Surrogate-model predictions

| Formula | Functional | Remark | Work of separation per unit area [J/m2] |
|---|---|---|---|
| P63/mmc Ti2GaC(0001) on P42/mnm IrO2(101) | estimated r2SCAN+rVV10 | - | 6.45 |
| Pd7Se2 (001) grown on Cu3VSe4 (100) | estimated r2SCAN+rVV10 | this method failed a lab check: work of separation | 1.43 |
| VNi3 (001) grown on HfH2 (101) | estimated r2SCAN+rVV10 | - | 3.59 |
| TaTe4 (110) grown on Th3Sb4 (110) | estimated r2SCAN+rVV10 | this method failed a lab check: work of separation | 0.88 |
| CoSn (0001) grown on Nb5Te4 (110) | estimated r2SCAN+rVV10 | - | 1.67 |
| YbIn (100) grown on LaNi2 (100) | estimated r2SCAN+rVV10 | - | 2.74 |
| Xe (110) grown on RbNdSe2 (10-14) | estimated r2SCAN+rVV10 | - | 0.13 |
| CaSO4 (001) grown on BaGeF6 (11-20) | estimated r2SCAN+rVV10 | - | 0.44 |
| Al (100) grown on Ar (100) | estimated r2SCAN+rVV10 | this method failed a lab check: work of separation | 0.16 |
| WN (0001) grown on Pm (0001) | estimated r2SCAN+rVV10 | - | 4.54 |
| B13C2 (0001) grown on SrCaGe (001) | estimated r2SCAN+rVV10 | this method failed a lab check: work of separation | 1.91 |
| NbP (101) grown on Ti2N (110) | estimated r2SCAN+rVV10 | - | 4.79 |